monoclinic Na3V3Te10I2 (P21, no. 4) by ML-HSE06 → electronic part of the relative permittivity (ε_el) 8.7